## SiO$_{2}$/HfO$_{2}$ (amorphous, oxide dipole layer with Rb/Mg = 75/25)
ML-r2SCAN results
remark: a learned potential made the glass; this method failed a lab check; the HfO2 is largely crystalline
V$_{t}$ shift: -1.785 V

## Ca$_{2}$Cl$_{6}$I$_{7}$Na$_{3}$ [P2/c]
ML-HSE06 results
estimated band gap: 2.06 eV

## BaCa$_{3}$Mg [Pm$\bar{3}$m]
ML-r2SCAN results
remark: without LO-TO splitting
highest Γ-point phonon frequency: 190 cm⁻¹

## Zr2NiB2 [Cmmm]
ML-r2SCAN results
estimated band gap: 0.00 eV

## Dy$_{4}$GaO$_{2}$ (001) [Cmcm]
ML-r2SCAN results
vacuum work function: 3.04 eV

## Co$_{2}$MnMo [P4/mmm]
ML-r2SCAN results
E$_{f}$: 0.09 eV atom⁻¹

## Li$_{2}$MgSe$_{4}$Sn [Cm]
ML-r²SCAN+rVV10 results
hole effective mass m$_{h}$*: 1.03 m0

## Ge$_{2}$O$_{7}$S [Pnma]
ML-HSE06 results
estimated band gap: 5.28 eV

## Ba4Zn3Ga5 [P-6m2]
ML-r2SCAN results
incompressibility: 37.8 GPa

## a-Sr–Ta–Y–Si–O (14.9 at.% Sr, 8 at.% Ta, 7.6 at.% Y, 7.6 at.% Si and 61.8 at.% O)
ML-r2SCAN results
remark: a learned potential made the glass
estimated energy gap including band tails: 4.12 eV

## BiGaPt$_{2}$Zr$_{2}$ [I$\bar{4}$2d], T/K = 300
ML-r2SCAN results
lattice thermal conductivity κ$_{l}$ in the absence of isotopic disorder: 9.0 W/m·K

## NiGe2O5 [P-1]
ML-r²SCAN+U results
G: 85 GPa

## a-Si–Nb–La–Al–O (14.9 at.% Si, 11.4 at.% Nb, 3.6 at.% La, 2.6 at.% Al and 67.5 at.% O)
ML-r²SCAN+rVV10 results
remark: a learned potential made the glass
formation energy: -3.02 eV atom⁻¹

## C6H12In2GeSe2 [P1], (101) surface, from the bulk band edges
ML-r²SCAN+rVV10 results
ionization potential: 5.24 eV

## CrFe$_{3}$Sc$_{2}$ [P6$_{3}$/mmc], interchange of one Cr atom and one Fe atom, charge: 0
ML-r2SCAN results
swap energy ΔE$_{swap}$ for two nearby atoms: -0.08 eV

## In$_{0.5625}$Al$_{0.4375}$As$_{0.75}$Sb$_{0.25}$/In$_{x}$Ga$_{1-x}$As (x = 0.25) heterojunction, strained to InP (001)
ML-HSE06+SOC results
remark: this method failed a lab check
ΔE$_{c}$ (second layer relative to the first layer): -0.43 eV